Calculated results with some random noise added

The Ba_Hf-Cu_i pair in monoclinic HfO2 was studied in approximate HSE06, where its energy lowering upon pairing, Ba_Hf(-2) + Cu_i(-1) → Ba_Hf–Cu_i(-3) equals 0.17 eV.